ML estimates for real and hypothetical materials.

ZrMgN2(110) slab [I-42d]; ML-r2SCAN meta-GGA; IP 4.15 eV